ML-r2SCAN with HSE06 band edges gives Zn_Cu in Cu2O(CN2) [R-3m, rhombohedral] (remark: further charges may be stable) an ε(0/-1) − E_v of 2.2 eV.
ML-r2SCAN with HSE06 band edges gives Cd_As in SrCd2As2 [Amm2, orthorhombic] (remark: further charges may be stable) an ε(0/-1) − E_v of 0.7 eV.
ML-hybrid DFT (HSE06) gives P_S in ZnGaAsS [R3m, rhombohedral] (remark: further charges may be stable) an ε(0/-1) − E_v of 0.0 eV.
ML-r2SCAN with HSE06 band edges predicts that Mg_In in In(SO3)(OH) [P-1, triclinic] (remark: further charges may be stable) has an ε(0/-1) − E_v of 1.9 eV.